Machine-learning estimates, not calculations

Calculations on C on O's site next to interstitial Mn in monoclinic ZrO2 (P21/c) with surrogate HSE06 yield an association energy for C_O(+3) + Mn_i(+2) → C_O–Mn_i(+5) of 0.14 eV.